Learned estimates of DFT results for materials that may not exist:

Q: What does ML-r²SCAN with HSE06 band edges give for a HfRh/Cd2SeTe(001) stack (remark: this method failed a lab check)?
A: The Schottky barrier Φn is -0.07 eV.

Q: What does an ML model of a dielectric-dependent hybrid + SOC give for the β-Al1.5In0.25Ga0.25O3/β-Al0.25In0.25Ga1.5O3 interface, pseudomorphic on β-Ga2O3(001) (remark: this method failed a lab check)?
A: The conduction band lineup (second layer measured from the first layer) is -0.85 eV.